According to ML-DFT (r2SCAN), Pd5Cu2Te (Cmce) has an estimated electronic band gap of 0.00 eV. According to ML-hybrid DFT (HSE06), orthorhombic ZnBa₂O₃ (Imm2) has an estimated electronic band gap of 3.08 eV. According to ML-r2SCAN+U, monoclinic TlFeO₄C (P2/c) has a compression modulus of 44.8 GPa. According to ML-DFT (r2SCAN), rhombohedral Re₃ZnO₇ (R3̄) (temperature: 300) has an average lattice thermal conductivity κL at 300 K without isotope scattering (Boltzmann transport equation, r2SCAN) of 12.0 W m⁻¹ K⁻¹.